# Machine-learning estimates for materials that may not exist

We ran ML-r2SCAN+U and HSE06 on NiScO3 [Pnma] and found that its static εr is 21.